# Surrogate-model predictions for materials that may not exist

La7Zn12Ir6Ru2 [I4/mmm, No. 139] was studied in ML-DFT (r2SCAN), where its rigidity modulus equals 32.3 GPa.